Estimates, from a fitted model

# ML-estimated band gap E_g [eV]; ML-estimated elastic modulus [GPa]
KNa$_{0.05}$Ag$_{0.95}$O (space group I$\bar{4}$m2, No. 119) = 2.2 32.7
CoZr2O5 = 2.9 195
Ag$_2$Cu$_2$TiS$_4$ = 1.6 60
Al$_{0.71}$Ga$_{0.29}$P = 2.4 126
La$_2$VZn$_{0.1}$Ni$_{0.9}$O$_6$ = 0.61 163
IrP$_{1.9}$As$_{0.1}$ = 1.0 324
HfS$_{2.8}$Se$_{0.2}$ = 2.0 67
Zr$_{0.95}$Si$_{0.05}$O$_2$ = 5.5 229